These calculated values have been blurred a little, so none is exact.

Applied to the Si-on-Ga or Si-on-In substitutional defect at the interface of In₀.₅Ga₀.₅P on (001) GaAs (1.56×10¹⁴ atoms/cm²), approximate HSE06 gives the dopant energy at the interface relative to that in bulk In₀.₅Ga₀.₅P as about 0.16 eV.
[approximate HSE06] The (1+/3−) charge transition level below the CBM for carbon replacing oxygen paired with nitrogen replacing oxygen in monoclinic ZrO₂ (P2₁/c) (remark: a level of C_O–N_O may be missing) is about 1.93 eV.
Entry for interfacial F_i in Si₀.₅Ge₀.₅/Si(111) (0.65×10¹⁴ atoms/cm²) (remark: the alloy is an ordered stand-in): approximate r2SCAN dopant energy at the interface relative to that in bulk Si₀.₅Ge₀.₅ = 0.07 eV.
For reference, the approximate r2SCAN work of adhesion W_ad for rigid separation for crystalline HfNbN2 on amorphous ZrO2 with 2 O/nm² between them (remark: a learned potential made the glass) is about 4.96 J/m2.
System: InAsP (75% P)/InGaP (87.5% In) (substrate: InP(001)); functional: approximate HSE06 + SOC; VBO (InAs₀.₂₅P₀.₇₅ − In₀.₈₇₅Ga₀.₁₂₅P): about 0.2 eV.
The short answer is that the approximate HSE06 (1−/2−) charge transition level below the CBM for Ca on Al's site next to a vacancy of Al in wurtzite AlN (P63mc) (remark: the host may rearrange around Ca_Al–v_Al(-1); Ca_Al–v_Al can rearrange into a lower defect) is about 3.42 eV.
Next is interfacial Li_i in Si₀.₅Ge₀.₅/Si(111) (1.95×10¹⁴ atoms/cm²) (remark: the alloy is an ordered stand-in), where approximate HSE06 puts the dopant energy at the interface relative to that in bulk Si₀.₅Ge₀.₅ at about 0.01 eV.
